Estimates, from a fitted model

# ML-estimated bulk modulus [GPa]; ML-estimated thermal conductivity k [W/(m K)]; ML-estimated melting point T_m [kelvin]; ML-estimated tensile modulus [GPa]; ML-estimated highest zone-centre phonon frequency [cm⁻¹]
O1 Sb2: 52 2.5 901 63 396
Ba1 Na1 O2: 61 2.0 1409 75 565
Os$_{0.9}$Tm$_{0.1}$Se$_{2}$: 110 3.1 1642 129 284
Sc2VCF7: 76 2.4 1303 87 899
FeN0.6825Ga0.2275: 188 8 1469 214 614
Br7 K3 Os1: 13.0 0.63 711 15.9 245
Co3NW3: 360 3.4 1924 371 571
Cs1 N3 O10 Sr2: 30.9 1.0 868 33.5 1503
Ir2Ru4O: 311 44 2004 407 366
Ce1 In1 O3: 155 4.1 2195 159 583
PbNi2: 119 17 1109 98 232
Ca1 Cd2 Cu5: 87 62 1037 96 250
monoclinic F2 Si1 [C2/c]: 13.2 3.7 393 23.1 764
O1 P2: 16.1 13 733 35.3 814
As3 S9 Sc1: 14.2 1.8 712 24.5 475
AgCeMgH2O2: 77 2.1 1278 115 1460
Al$_{0.38}$Sc$_{0.62}$AsO$_{4}$: 115 4.8 1486 143 986
SrReH9: 26.5 2.2 671 44.5 2084
Ba1 Fe4 Si12: 131 5.0 1507 237 477
Co3 O1: 174 14 1434 166 451
K2Ce(AsO4)2: 46.3 2.4 1207 63 898
Nb0.91Mo0.09: 179 35 2442 99 230
Eu1 Ni1 Sb1: 65 9 1478 88 184
KFeSi2O6: 70 4.4 1436 101 1106